At the ML-r2SCAN+rVV10 with HSE06 band edges level, copper gallium sulfide (110) (I-42d) contacted by cobalt disilicide (111) (Fm-3m) (remark: this method failed a lab check) shows a φBn of 0.90 eV.
At the ML-r2SCAN+rVV10 with HSE06 band edges level, Pnma Pt2Ge3(100) on P21/c Ba2Bi2O5(100) (remark: this method failed a lab check) shows a φBn of 0.66 eV.
According to ML-r2SCAN+rVV10 with HSE06 band edges, RbSmO2(10-14) (R-3m) contacted by NiMnSb(110) (F-43m) (remark: this method failed a lab check; 4f levels left out) has a φBn of 2.17 eV.
At the ML-r2SCAN+rVV10 with HSE06 band edges level, molybdenum trioxide (100) (Pnma) contacted by Pt3Si(110) (C2/m) (remark: this method failed a lab check) shows a φBn of 0.24 eV.
According to ML-r2SCAN+rVV10 with HSE06 band edges, Pm-3m ScAl3(100) on R-3m MgCN2(01-12) (remark: this method failed a lab check) has a φBn of 1.57 eV.
According to ML-r2SCAN+rVV10 with HSE06 band edges, I41md NbAs(101) on P-3m1 SrMg2N2(0001) (remark: this method failed a lab check) has a φBn of 1.43 eV.
At the ML-r2SCAN+rVV10 with HSE06 band edges level, strontium oxide (100) (Fm-3m) contacted by platinum silicide (101) (Pnma) (remark: this method failed a lab check) shows a φBn of 1.98 eV.
At the ML-r2SCAN+rVV10 with HSE06 band edges level, indium sulfide (001) (I41/amd) contacted by YGa2(10-11) (P6/mmm), lattice match 2 (remark: this method failed a lab check) shows a φBn of -0.08 eV.
According to ML-r2SCAN+rVV10 with HSE06 band edges, zinc metatitanate (0001) (R-3) contacted by Ti2InN(0001) (P63/mmc) (remark: this method failed a lab check) has a φBn of 0.47 eV.
According to ML-r2SCAN+rVV10 with HSE06 band edges, P21/c MoO2(010) on Fm-3m PbSe(111) (remark: this method failed a lab check) has a φBn of 0.53 eV.
At the ML-r2SCAN+rVV10 with HSE06 band edges level, calcium sulfate (010) (Cmcm) contacted by nickel(100) (Fm-3m) (remark: this method failed a lab check) shows a φBn of 3.53 eV.
At the ML-r2SCAN+rVV10 with HSE06 band edges level, I4/mcm W2B(001) on F-43m SiGe(110) (remark: this method failed a lab check) shows a φBn of 0.65 eV.